Machine-learning estimates, not calculations

[ML-r2SCAN+rVV10] cubic ZrB12(100)/TiO2(112) [I41/amd] interface (remark: this method failed a lab check: work of separation): work of separation = 1.74 J/m²
[ML-r2SCAN+rVV10] hexagonal Ta4AlC3(0001)/hexagonal HfB2(10-11) interface: work of separation = 4.49 J/m²
[ML-r2SCAN+rVV10] tetragonal CuAl2(110)/rhombohedral GeSb2Te4(0001) interface (remark: this method failed a lab check: work of separation): work of separation = 0.65 J/m²
[ML-r2SCAN+rVV10] hexagonal Sc2O2S(0001)/rhombohedral NaInSe2(01-12) interface: work of separation = 0.22 J/m²
[ML-r2SCAN+rVV10] cubic TbHg(100)/tetragonal BaCu2O2(001) interface (remark: this method failed a lab check: work of separation): work of separation = 2.96 J/m²
[ML-r2SCAN+rVV10] hexagonal Ti2GaC(0001)/rhombohedral RbDyO2(0001) interface (remark: this method failed a lab check: work of separation): work of separation = 0.41 J/m²
[ML-r2SCAN+rVV10] orthorhombic TiSi(110)/tetragonal Ba2OTe(001) interface (remark: this method failed a lab check: work of separation): work of separation = 0.82 J/m²
[ML-r2SCAN+rVV10] hexagonal NbN(10-11)/hexagonal NbAu2(10-10) interface: work of separation = 4.46 J/m²